Values estimated by a neural network for materials that may not exist:

Calculations on orthorhombic CaEr2O4 in Pnma with ML-r2SCAN yield a Debye temperature from the mean lattice vibrational frequency of 563 K.

With ML-r2SCAN, we obtain for orthorhombic YTaIr2Sb2 in Pmn21 a Debye temperature from the mean lattice vibrational frequency of 281 K.

Calculations on YBi(AsO4)2 in I-4m2 with ML-r2SCAN yield a Debye temperature from the mean lattice vibrational frequency of 711 K.

With ML-r2SCAN+rVV10, we obtain for orthorhombic AtI3 in Cmc21 a Debye temperature from the mean lattice vibrational frequency of 135 K.

With ML-r2SCAN, we obtain for Li4Ag8Te3S15 in C2/c a Debye temperature from the mean lattice vibrational frequency of 330 K.

With ML-r2SCAN+rVV10, we obtain for monoclinic Sc2CdCu2SnTe7 in Pm a Debye temperature from the mean lattice vibrational frequency of 223 K.

With ML-r2SCAN+rVV10, we obtain for orthorhombic ScSBr in Pnma a Debye temperature from the mean lattice vibrational frequency of 365 K.

With ML-r2SCAN+rVV10, we obtain for monoclinic Bi8SbAs7Se32 in C2/m a Debye temperature from the mean lattice vibrational frequency of 230 K.

Calculations on CsH14C16Br2NO11 in P-1 with ML-r2SCAN+rVV10 yield a Debye temperature from the mean lattice vibrational frequency of 1860 K.

Calculations on tetragonal Hf2TiNi4Bi2Sb2 in I-42m with ML-r2SCAN yield a Debye temperature from the mean lattice vibrational frequency of 313 K.

Calculations on hexagonal ordered Sr0.5Ca0.5Se in P63/mmc with ML-r2SCAN+rVV10 yield a Debye temperature from the mean lattice vibrational frequency of 263 K.

With ML-r2SCAN+rVV10, we obtain for RbLi2(OH)3 in P21/m a Debye temperature from the mean lattice vibrational frequency of 1494 K.

With ML-r2SCAN, we obtain for cubic ZrRu3P in Pm-3m a Debye temperature from the mean lattice vibrational frequency of 379 K.

Calculations on La4H12C9Se3O24 in Pnnm with ML-r2SCAN yield a Debye temperature from the mean lattice vibrational frequency of 1460 K.

With ML-r2SCAN, we obtain for monoclinic CaMgGaTaO6 in Pc a Debye temperature from the mean lattice vibrational frequency of 699 K.

With ML-r2SCAN, we obtain for monoclinic Ho2GeO5 in C2/c a Debye temperature from the mean lattice vibrational frequency of 673 K.